amorphous Zr29.5Sr2.7Ta1.7O66
functional: ML-r²SCAN+rVV10
remark: a learned potential made the glass
elastic modulus (E): 128 GPa

amorphous Si23.9Al4.9Y3.2B3.2O64.8
functional: ML-r²SCAN+rVV10
remark: a learned potential made the glass
elastic modulus (E): 68 GPa

amorphous GeTeSe (atomic ratio Ge:Te:Se = 9:9:82)
functional: ML-r²SCAN+rVV10
remark: a learned potential made the glass
elastic modulus (E): 12.9 GPa

amorphous ScBH (atomic ratio Sc:B:H = 47:48:5, ρ = 2.360 g/cm³)
functional: ML-r²SCAN+rVV10
remark: a learned potential made the glass
elastic modulus (E): 138 GPa

amorphous Hf–La–Si–O–N (22.1 at.% Hf, 13.3 at.% La, 4.8 at.% Si, 31.7 at.% O and 28.1 at.% N)
functional: ML-r²SCAN+rVV10
remark: a learned potential made the glass
elastic modulus (E): 117 GPa

amorphous ZrWAl (atomic ratio Zr:W:Al = 64:26:10)
functional: ML-r2SCAN
remark: a learned potential made the glass; the modulus is about 15% above a fully relaxed glass's
elastic modulus (E): 92 GPa

amorphous CuSi (atomic ratio Cu:Si = 54:46)
functional: ML-r2SCAN
remark: a learned potential made the glass; the modulus is about 15% above a fully relaxed glass's
elastic modulus (E): 101 GPa

amorphous CoSiOH (atomic ratio Co:Si:O:H = 40:45:6:9, ρ = 2.185 g/cm³)
functional: ML-r²SCAN+rVV10
remark: a learned potential made the glass
elastic modulus (E): 147 GPa

amorphous GeTeS (atomic ratio Ge:Te:S = 24:21:55)
functional: ML-r²SCAN+rVV10
remark: a learned potential made the glass
elastic modulus (E): 15.2 GPa

amorphous La18.1Ta6.9Bi6.2Hf5.1O63.8
functional: ML-r²SCAN+rVV10
remark: a learned potential made the glass
elastic modulus (E): 81 GPa

amorphous B:H (84 at.% B and 16 at.% H, ρ = 1.738 g/cm³)
functional: ML-r²SCAN+rVV10
remark: a learned potential made the glass
elastic modulus (E): 160 GPa

amorphous W18.1B11.1O70.8
functional: ML-r²SCAN+rVV10
remark: a learned potential made the glass
elastic modulus (E): 36.3 GPa

amorphous Ni53Ta37Al10
functional: ML-r2SCAN
remark: a learned potential made the glass; the modulus is about 15% above a fully relaxed glass's
elastic modulus (E): 147 GPa

amorphous In12.6Hf10.4Sn9.7Ga3.2O64
functional: ML-r²SCAN+rVV10
remark: a learned potential made the glass
elastic modulus (E): 124 GPa

amorphous Ba62Fe28Nb10 oxide
functional: ML-r²SCAN+rVV10
remark: a learned potential made the glass
elastic modulus (E): 44.2 GPa

non-crystalline HfO2-Lu2O3-Ta2O5 (20.3 mol% Lu2O3 and 6.3 mol% Ta2O5, balance HfO2)
functional: ML-r²SCAN+rVV10
remark: a learned potential made the glass
elastic modulus (E): 135 GPa